Approximate values: calculated results with some random noise added.

If you need the metastable (+/0) charge transition level above the VBM for the (C_N + Zn_Ga) complex in GaN, approximate HSE06 gives 0.5 eV.
Note on interfacial Na_i in Si₀.₅Ge₀.₅/Si(110) (0.6×10¹⁴ cm⁻²) (remark: the alloy is an ordered stand-in): interface segregation energy with respect to a bulk-like site in Si₀.₅Ge₀.₅ with approximate r2SCAN is -0.02 eV.
Our approximate HSE06 estimate of the (3+/2+) charge transition level above the VBM for the (Cl_C + P_Si) complex in 4H-SiC is about 0.84 eV.
We consider nitrogen sitting on arsenic or phosphorus sites where the In₀.₅Ga₀.₅As layer meets the underlying InP(001) (1.43×10¹⁴ cm⁻²), for which the approximate HSE06 energy at the P site in bulk InP relative to the main interface site is about 0.0 eV.
As for vacancy-assisted diffusion of substitutional S on O sites in corundum Al₂O₃ (R3̄c, doubly positive), the highest transition state energy for dopant hopping with approximate HSE06 comes out at about 1.9 eV.
In the case of interstitial lithium at the interface of germanium grown on (111)-oriented silicon (1.95×10¹⁴ cm⁻²), the solute segregation energy ΔE_seg referenced to a bulk-like site in Ge from approximate HSE06 is -0.05 eV.
For the VBM of BaSnO₃ relative to SiO₂ for the BaSnO₃(110) [Pm3̄m]/SiO₂(100) [I4̄2d] heterointerface, the approximate r²SCAN+rVV10 with HSE06 band edges value is 1.93 eV.
For the VBM of In₀.₉₃₇₅Al₀.₀₆₂₅As₀.₅P₀.₅ relative to In₀.₈₁₂₅Al₀.₀₆₂₅Ga₀.₁₂₅As₀.₅P₀.₅ for In0.9375Al0.0625As0.5P0.5/In0.8125Al0.0625Ga0.125As0.5P0.5 on InP(001), the approximate HSE06 with spin–orbit coupling value is about 0.02 eV.
This section concerns a film of Rh on CdS(101̄0) (remark: this method failed a lab check: a barrier's change between two contacts on one III–V crystal; this method failed a lab check: a barrier's change between two nitrides or other such compounds on Si or Ge), whose electron injection barrier in approximate r²SCAN with HSE06 band edges is about 0.25 eV.
For a system consisting of the In dopant occupying Si site 4 in plane 2 of an amorphous Ti₀.₅₀Si₀.₅₀ contact to Si (1 Ti and 4 Si nearest neighbors, sample 19), the approximate HSE06 with spin–orbit coupling ΔSBH for electrons is 0.2 eV.
Evaluating the VBM of WSi₂N₄ relative to LaOCl for the 2D heterostructure LaOCl/WSi₂N₄ (remark: this method failed a lab check: barrier for holes) with approximate r²SCAN+rVV10 with HSE06 band edges gives 2.43 eV.
As for the (F_O + N_O) complex in monoclinic ZrO₂ (P2₁/c) (remark: F_O–N_O(+5) may not be converged), the association energy for F_O• + N_O•••• ⇌ (F_O–N_O)••••• (isolated defects minus complex) with approximate r2SCAN comes out at -0.32 eV.
With approximate HSE06, the association energy for neutral pair from neutral constituents (isolated defects minus complex) for P on C's site next to a vacancy of Si in 4H-SiC (P63mc) (remark: P_C–v_Si(0) can rearrange into a lower defect; P_C–v_Si can rearrange into a lower defect; v_Si can rearrange into a lower defect) is 4.06 eV.
When vacancy-assisted diffusion of substitutional Mn on Au sites in Au is treated with approximate r2SCAN, the impurity-vacancy binding energy (positive for attraction) is about 0.0 eV.
Method: approximate r2SCAN; property: migration barrier height along [0 0 1]; structure: interstitial F (Fᵢ) diffusion in orthorhombic Si₂N₂O (Cmc2₁, singly negative); value: about 1.10 eV.
